NdTaS4 in C2/c was studied in ML-DFT-r2SCAN, where its total (electronic + ionic) dielectric constant equals 17.
SrSi4O9 in P-6c2 was studied in ML-DFT-r2SCAN, where its total (electronic + ionic) dielectric constant equals 8.
In4Sb2O9 in P-3c1 was studied in ML-r²SCAN+U, with HSE06's ε∞, where its total (electronic + ionic) dielectric constant equals 18.
Within ML-r²SCANh, Pd3PtS4 in P42/m is found to have a total (electronic + ionic) dielectric constant of 18.
Mg14CaCrO16 in Pmmm was studied in ML-r²SCAN+U and HSE06, where its total (electronic + ionic) dielectric constant equals 12.
Within ML-r²SCAN+rVV10, CaB2O4 in R-3c is found to have a total (electronic + ionic) dielectric constant of 7.
Within ML-DFT-HSE06, PbTi2O6 in Pbcn is found to have a total (electronic + ionic) dielectric constant of 40.
Mn6GePo4 in I4/mmm was studied in ML-DFT-r2SCAN, where its total (electronic + ionic) dielectric constant equals 18.